| crystal | symmetry | system | functional | remark | (0/-1) thermodynamic transition level above the valence band edge [eV] |
|---|---|---|---|---|---|
| monoclinic scandium(III) telluride | C2/c | manganese-for-scandium substitution (Mn_Sc) | ML-r2SCAN with HSE06 band edges | further charges may be stable | 0.12 |